Surrogate-model predictions for materials that may not exist (not first-principles results):

ML-r²SCAN+U shifted to the HSE06 gap run on AlFeHf(PO₄)₃ [R3c, rhombohedral] finished: ordinary refractive index at 589 nm = 1.7
ML-r²SCAN run on YUAl₈ [Cmmm, orthorhombic] finished: largest site-resolved magnetic moment = 2.1 μB
ML-r²SCAN+rVV10 run on trigonal La₂O₃(011̄1)/monoclinic TaSb₂(201̄) stack finished: minimum interfacial distance = 1.9 Å
ML-r²SCAN + spin-orbit coupling run on BaMg₂Al₂O₆ [I4/mmm, tetragonal] finished: k-linear spin-splitting coefficient of the valence band = 0.000 eV Å
ML-r²SCAN run on Y₂ScGa₆Ni₃Pd₄ [Pmm2, orthorhombic] finished: average acoustic velocity = 2.6 km s⁻¹
ML-HSE run on C3H3MnNaO6 [P213] finished: sub-bandgap reflectance = 0.039
ML-r²SCAN+rVV10 with HSE06 band edges run on P3121 AlAsO4(0001) on I-42d CuGaS2(101) finished: band offset CBM(film) − CBM(substrate) = 0.7 eV
ML-r²SCAN run on Y5Cu2Te [I4/mcm] finished: volume-normalised absorption cross-section of a small spherical particle in water over 700–1350 nm = 6.5 μm²/μm³
ML-r²SCAN run on Nb₃In₅GaRu₆Pt [P4mm, tetragonal] finished: quasi-static Q_LSPR (−ε1/ε2) at 633 nm = 0.0
ML-r²SCAN run on MoRu₄Sb [P6̄2m, hexagonal] finished: μ0M = 0.03 T
ML-r²SCAN run on La3Si4Sn2N11 [P-1], (101) surface finished: E − E_VBM of occupied surface states = 0.30 eV
ML-r²SCAN+rVV10 shifted to the HSE06 gap run on Ga2Si2Te4Se2O [P3] finished: refractive index along the c axis at 589 nm = 2.8
ML-r²SCAN+rVV10 run on cubic perovskite KTaO₃(110)/orthorhombic BaPdS₂(110) stack finished: interface dipole potential = 0.7 eV
ML-r²SCAN run on Y₃Zr₂IrIn₃ [P6̄2m, hexagonal] finished: volume-normalised absorption cross-section of a small spherical particle in water over 400–700 nm = 17 μm²/μm³
ML-r²SCAN+rVV10 and r²SCAN run on zinc indium selenide (ZnIn₂Se₄) [I4̄2m, tetragonal] finished: polaron binding energy Ep (holes) = 22 meV
ML-r²SCAN+rVV10 with HSE06 band edges run on cubic BaSnO₃(100) covered by orthorhombic InGaN₂(100) [wurtzite (11-20)] finished: band offset CBM(film) − CBM(substrate) = 0.6 eV